Machine-learning estimates (not first-principles results):

compound	method	remark	barrier height Φ_Bn [eV]
I41md NbP(103) on I-42d CuGaSe2(103)	ML-r2SCAN+rVV10 with HSE06 band edges	this method failed a lab check	0.65
Fd-3m HfW2(110) on P42/nmc ZrO2(100), fit 2	ML-r2SCAN+rVV10 with HSE06 band edges	this method failed a lab check	1.40
cubic YbHg (100)/monoclinic TiS3 (10-1) interface	ML-r2SCAN+rVV10 with HSE06 band edges	this method failed a lab check	0.18
hexagonal YSi2 (10-11)/InSe (0001) [P63/mmc] interface	ML-r2SCAN+rVV10 with HSE06 band edges	this method failed a lab check	-0.32
tetragonal MoB (001)/tetragonal AgAlTe2 (110) interface	ML-r2SCAN+rVV10 with HSE06 band edges	this method failed a lab check	0.94
hexagonal MoP (10-10)/orthorhombic LaInO3 (100) interface	ML-r2SCAN+rVV10 with HSE06 band edges	this method failed a lab check	1.09
Pm-3m YZn(110) on Pm-3m KZnF3(100)	ML-r2SCAN+rVV10 with HSE06 band edges	this method failed a lab check	1.03
cubic Al (100)/triclinic Mg2V2O7 (001) interface	ML-r2SCAN+rVV10 with HSE06 band edges	this method failed a lab check	0.39
hexagonal Ru (10-10)/orthorhombic K2Se3 (010) interface	ML-r2SCAN+rVV10 with HSE06 band edges	this method failed a lab check	0.16
hexagonal Ru (0001)/cubic CdF2 (111) interface	ML-r2SCAN+rVV10 with HSE06 band edges	this method failed a lab check	0.65
orthorhombic Ni3B (011)/rhombohedral InBO3 (10-11) interface, coincidence cell 2	ML-r2SCAN+rVV10 with HSE06 band edges	this method failed a lab check	1.41
cubic MgAu (100)/tetragonal GdVO4 (100) interface	ML-r2SCAN+rVV10 with HSE06 band edges	this method failed a lab check; 4f levels left out	0.36
TaN (10-11) [P-62m]/tetragonal HfSiO4 (100) interface	ML-r2SCAN+rVV10 with HSE06 band edges	this method failed a lab check	2.36
Cmcm ScGe(111) on I4/m Ba2CaWO6(110)	ML-r2SCAN+rVV10 with HSE06 band edges	this method failed a lab check	0.50
cubic TiW (100) [bcc (100)]/orthorhombic MgTe2O5 (010) interface	ML-r2SCAN+rVV10 with HSE06 band edges	this method failed a lab check	1.65
tetragonal Ti5Se4 (100)/monoclinic Ga2S3 (010) interface	ML-r2SCAN+rVV10 with HSE06 band edges	this method failed a lab check	1.14